| Compound | Space group | Functional | Mean energy of the longitudinal polar phonons [meV] |
|---|---|---|---|
| copper iron indium sulfide Cu2FeIn2S5 | Cm | ML-r2SCAN meta-GGA | 31.0 |
| Ag2BaGeSe2S2 | C2 | ML-r²SCAN+rVV10 and r²SCAN | 19.6 |
| strontium calcium cadmium antimonide SrCaCdSb2 | Cmc21 | ML-r²SCAN+rVV10 and r²SCAN | 19.0 |
| Ba2Ca9Te3Pt4Se12 | C2 | ML-r²SCAN+rVV10 and r²SCAN | 19.1 |
| potassium calcium indium phosphide K3Ca3InP4 | P63mc | ML-r2SCAN meta-GGA | 30.6 |
| C6H12Na2O12S2 | P-1 | ML-r²SCAN+rVV10 and r²SCAN | 59.9 |
| zirconium hafnium oxide ZrHf2O6 | C2/c | ML-r2SCAN meta-GGA | 78.2 |
| CaSr2C6O6N6 | R-3 | ML-r2SCAN meta-GGA | 41.2 |
| Tm2WO6 | I-42m | ML-r2SCAN meta-GGA | 59.8 |
| CaBa2B2As4 | P21 | ML-r²SCAN+rVV10 and r²SCAN | 18.9 |
| BiSbTe3 | R3m | ML-r²SCAN+rVV10 and r²SCAN | 14.9 |
| ordered Mg0.5Cd0.5IF | P42/mnm | ML-r2SCAN meta-GGA | 29.9 |